Estimates from a network trained on simulations for real and hypothetical materials (not simulated directly)

With ML-r2SCAN meta-GGA, we obtain for a crystalline PtC electrode on a-ZrO<sub>2</sub>, with 4.5 O/nm² at the interface (remark: a learned potential made the glass; this method failed a lab check) a Φ<sub>m</sub>,eff of 4.76 eV.